Mn1 O4 S2 V1 in P-3m1 | ML-r²SCAN+U | maximum plasma frequency: 2.49 eV
Ag2 Ca1 Ce1 Sb2 in P-3m1 | ML-r²SCAN+rVV10 | minimum unscreened ħω_p over polarizations: 0.62 eV
Co3 F12 Mg2 Ni1 in Pbcn | ML-r²SCAN+U | VB1–VB2 splitting in the spin channel of the VBM: 0.002 eV
Ag9CuGa2 in P4/mmm | ML-DFT (r2SCAN) | imaginary dielectric function ε_2(633 nm): 6.8